Machine-learning estimates, not calculations

- hexagonal AlN(11-20)/tetragonal KAgO(101) stack: ML-r2SCAN+rVV10 work of separation 1.06 J/m²
- R-3 ZnSnF6(01-12) on P-43m Cu3VS4(110): ML-r2SCAN+rVV10 work of separation 0.47 J/m²
- cubic Pt(110)/trigonal La2O3(0001) stack: ML-r2SCAN+rVV10 (remark: this method failed a lab check: work of separation) work of separation 1.55 J/m²
- tetragonal Pt3Ge(112)/cubic NdHg(110) stack: ML-r2SCAN+rVV10 work of separation 3.48 J/m²